Formula & Functional & Barrier height Φ_Bn [eV] \\
\hline
Ag(001) on rock salt-type NaF(001) & ML-r2SCAN+rVV10 with HSE06 band edges & 3.99 \\
Ni(001) on zircon-type ScPO4(100) & ML-r2SCAN+rVV10 with HSE06 band edges & 2.20 \\
Pt(001) on fluorite-type CeO2(110) & ML-r2SCAN+rVV10 with HSE06 band edges & 1.08 \\
Pt(111) on SiO2(101) (α-cristobalite type) & ML-r2SCAN+rVV10 with HSE06 band edges & 4.67 \\
Zn(0001) on Pb-terminated tetragonal perovskite-type PbTiO3(100) & ML-r2SCAN+rVV10 with HSE06 band edges & 1.26 \\
Pd(001) on orthorhombic perovskite-type LaInO3(100) & ML-r2SCAN+rVV10 with HSE06 band edges & 2.00 \\
V(110) on rock salt-type KBr(110) & ML-r2SCAN+rVV10 with HSE06 band edges & 1.06 \\
RuAl(110) on fluorite-type ThO2(110) & ML-r2SCAN+rVV10 with HSE06 band edges & 2.94 \\
Ni(001) on Mg-terminated cubic perovskite-type KMgF3(001) & ML-r2SCAN+rVV10 with HSE06 band edges & 4.47 \\
Ga(010) on HfO2(100) (polar orthorhombic hafnia type) & ML-r2SCAN+rVV10 with HSE06 band edges & 1.76 \\
W(110) on ilmenite-type ZnTiO3(10−14) & ML-r2SCAN+rVV10 with HSE06 band edges & 1.16 \\
Mg(0001) on thortveitite-type Sc2Si2O7(110) & ML-r2SCAN+rVV10 with HSE06 band edges & 1.16 \\
Pb(001) on andalusite-type Al2SiO5(101) & ML-r2SCAN+rVV10 with HSE06 band edges & 2.52 \\
Al(001) on lithium niobate-type LiTaO3(11−20) & ML-r2SCAN+rVV10 with HSE06 band edges & 0.74 \\
Tl(0001) on rock salt-type LiF(110) & ML-r2SCAN+rVV10 with HSE06 band edges & 5.68 \\
Tl(0001) on WO3(001) (monoclinic tungsten trioxide structure) & ML-r2SCAN+rVV10 with HSE06 band edges & 0.28 \\
CuZn(110) on YPO4(100) (zircon structure) & ML-r2SCAN+rVV10 with HSE06 band edges & 3.56 \\
Sn(100) on lithiophosphate-type Li3PO4(010) & ML-r2SCAN+rVV10 with HSE06 band edges & 4.56 \\
Ir(001) on thortveitite-type Y2Si2O7(111) & ML-r2SCAN+rVV10 with HSE06 band edges & 2.97 \\
NiAl(110) on wolframite-type InTaO4(010) & ML-r2SCAN+rVV10 with HSE06 band edges & 1.46 \\
Au(001) on orthorhombic perovskite-type CaSnO3(001) & ML-r2SCAN+rVV10 with HSE06 band edges & 1.30 \\
Au(111) on MgWO4(010) (wolframite structure) & ML-r2SCAN+rVV10 with HSE06 band edges & 1.75 \\
TiN(001) on bismite-type Bi2O3(010) & ML-r2SCAN+rVV10 with HSE06 band edges & 0.55 \\
Ba(110) on BaO-terminated cubic perovskite-type BaSnO3(001) & ML-r2SCAN+rVV10 with HSE06 band edges & -0.74 \\